Properties of Sr₂SiS₄
ML-estimated thermal conductivity κ: 0.309 W/m·K

The ML-estimated thermal conductivity of the zinc cobalt sulfide Zn₀.₂₁Co₀.₇₉S has a value of 3.5 W/(m K).

Panel (b): the nickel zinc oxide Ni₀.₉₈Zn₀.₀₂O, room-temperature ML-estimated thermal conductivity κ 20.8 W m⁻¹ K⁻¹.

Room-temperature ML-estimated thermal conductivity k of the cesium hafnium calcium chloride Cs₄Hf₂CaCl₁₄: 0.78 W/m·K